# Values estimated by a neural network for known or invented materials

ML-DFT-r2SCAN gives KCa<sub>3</sub>Nb<sub>3</sub>Zn<sub>2</sub>O<sub>16</sub> in Ia-3, no. 206 a hole effective mass m<sub>h</sub>* of 5.2 m0.
ML-DFT-r2SCAN gives ZrNi3 on Si(001) an areal energy density of the interface of 0.16 J m⁻².
ML-r²SCAN+rVV10 with HSE06 band edges predicts that the Se<sub>Cd</sub> defect in Cd<sub>3</sub>BeSe<sub>4</sub> in I-42m, no. 121 (remark: further charges may be stable) has a (0/-1) charge transition level above the VBM of 1.71 eV.
ML-DFT-r2SCAN predicts that Ga<sub>2</sub>Fe<sub>4</sub>Sn<sub>9</sub>Te<sub>3</sub>O<sub>24</sub> in C2/c, no. 15 has an ε<sub>elec</sub> from r2SCAN of 5.19.
ML-HSE06, on the structure from r²SCAN predicts that BaGe<sub>2</sub>F<sub>6</sub> in C2/m, no. 12 has an optical dielectric constant ε<sub>∞</sub> calculated with HSE06 of 2.47.
ML-DFT-r2SCAN gives a (0 1 0) slab of BeIn<sub>2</sub>TeN<sub>4</sub> in Cm, no. 8 an ionisation energy of 4.86 eV.
ML-DFT-HSE06 predicts that the V<sub>Ti</sub> defect in CsKPbTiO<sub>4</sub> in R3, no. 146 (remark: further charges may be stable) has a (+1/0) charge transition level above the VBM of 1.27 eV.
ML-PBE0 gives Rb<sub>4</sub>NaTa<sub>5</sub>O<sub>15</sub> in Pm, no. 6 a clamped-ion dielectric permittivity ε(∞) of 4.19.
ML-r²SCAN+rVV10 predicts that amorphous S oxynitride with 55% N (remark: a learned potential made the glass) has a Young's modulus of 44.2 GPa.
ML-DFT-r2SCAN predicts that arsenic-selenium-sulfur glass (36 at.% As, 56 at.% Se and 8 at.% S) (remark: a learned potential made the glass) has a static dielectric constant of 10.8.
ML-DFT-r2SCAN gives Sc<sub>4</sub>Fe<sub>2</sub>Sn<sub>5</sub> in P2/m, no. 10 a free-carrier plasma frequency of 3.53 eV.
ML-DFT-HSE06 gives SrHfAsF in P4/nmm, no. 129 a predicted electronic band gap of 0.00 eV.
ML-DFT-r2SCAN gives W<sub>2</sub>NiPt<sub>3</sub> in Pmma, no. 51 a shear modulus of 137 GPa.
ML-r²SCAN+rVV10 gives ZnB2Se4 in Pban, no. 50 a bulk modulus K of 53 GPa.
ML-r²SCAN+rVV10 gives a (1 0 0) slab of SnBi<sub>2</sub>S<sub>4</sub> in Pnma, no. 62 an ionisation energy of 5.23 eV.
ML-DFT-HSE06 gives Sb<sub>2</sub>Te<sub>2</sub>S<sub>11</sub> in P-31m, no. 162 a clamped-ion dielectric permittivity ε(∞) of 8.8.